Machine-learning estimates, not calculations

BN (F-43m), C on B's site next to P on N's site; surrogate HSE06; Eb (C(B)• + P(N)× → (C(B)–P(N))•, positive if bound): 0.72 eV
indium phosphide, defect pair of Li incorporated on the In sublattice and As incorporated on the In sublattice; surrogate HSE06; Eb (As(In)•• + Li(In)′′ → (As(In)–Li(In))×, positive if bound): 1.22 eV
silicon, defect pair of a vanadium interstitial defect and a substitutional S dopant; ML-predicted HSE06; Eb (S(Si)• + vanadium(i)• → (S(Si)–vanadium(i))••, positive if bound): 0.74 eV
zinc oxide, defect pair of a N interstitial defect and S incorporated on the O sublattice; ML-estimated HSE06; Eb (S(O)× + N(i)′ → (S(O)–N(i))′, positive if bound): -0.07 eV